Values estimated by a neural network for real and hypothetical materials (not first-principles results)

crystal	space group	system	theory	remark	result
tetragonal Ag5BrF4	I4/m, no. 87	-	ML-r2SCAN	-	effective hole mass 1.61 m0
rhombohedral La6AsO12	R-3, no. 148	(20-25) surface plane	ML-r2SCAN	-	E_vac − E_F 5.25 eV
cubic BiKCs2F6	Fm-3m, no. 225	-	ML-HSE06	-	estimated E_g 6.24 eV
amorphous Ge32Te59Se9	-	-	ML-r2SCAN+rVV10	a learned potential made the glass	formation energy 0.03 eV/atom
orthorhombic AlInZnO4	Cmcm, no. 63	(011) surface plane	ML-r2SCAN	-	ionization energy 6.50 eV
Zr3Zn3Bi4	I-43d	C on Bi's site, in the growth that favours it most	ML-r2SCAN+rVV10 with HSE06 band edges	further charges may be stable	defect formation enthalpy with the Fermi energy at midgap 3.83 eV
tetragonal Zn4Tl6B2S21	P43212, no. 96	-	ML-r2SCAN	-	modulus of rigidity (G) 13.3 GPa
amorphous Si61Al33Y6 oxynitride with 24% N	-	-	an ML model of a learned potential	-	ρ_mass 2.83 g/cc
1L PtSe2/RuAl (110) interface	-	-	ML-r2SCAN+rVV10	-	unrelaxed work of separation W_sep 1.81 J m⁻²
a-SiO2–Ta2O5 (86.4 mol% SiO2, 13.6 mol% Ta2O5)	-	-	ML-r2SCAN	a learned potential made the glass	formation energy -2.93 eV/atom
tetragonal Pt9SnAg3Ti15	P4/nmm, no. 129	-	ML-r2SCAN	-	bulk modulus B 160 GPa
orthorhombic Pt3Sc2Si2	Pbam, no. 55	(100) surface plane	ML-RPBE	-	E_ad of H using RPBE -0.51 eV